Estimates, from a fitted model

compound | ML-estimated band gap [electron-volts]
Ba₃Sn₀.₈₇Sb₂.₁₃Se₈ (#62) is 0.91
Li2Ca2BP3 is 1.94
K2Se5 (P212121) is 1.62
Zn2.1Hg0.9Te2IBr is 2.28
Ga₁.₉₇Si₀.₀₃O₃ is 5.07
Ba₀.₁₅Zn₂.₈₅N₂ is 1.43
YLiK₂I₆ is 3.88
Cu₀.₉Ag₀.₁Ga₅S₈ is 2.52
NbAg₂Te₃ is 0.91
W₃CsBr₃F₄ is 2.75
copper strontium tin selenide (#40) is 1.58
Ba₂HoRe₀.₂Os₀.₈O₆ is 1.28
CdCs₄Br₆ is 4.80
InSb₀.₉₉C₀.₀₁ is 0.16
Ba₀.₉₇Sn₀.₀₃ZrS₃ is 1.77
Au₂AgSe₃I is 1.21
BeBa₂O₂Cl₂ is 5.78
SrGeN₂ is 3.36
YbCeS₂.₅Se₀.₅ is 1.48
RbEuBr3 is 2.96
SiH4NB is 5.54
Mg₂Si₃Se₄O₁₆ is 5.66
CdNdCsSe₃ is 2.49
Be₂BaSb₂ (#164) is 0.60